crystal; space group; theory; result
amorphous As24Si26Ga10S40; -; an ML model of a learned potential; dens. 2.85 g/cc
SbI2O6; C2/m; ML-vdW-DF-cx; predicted energy gap 0.00 eV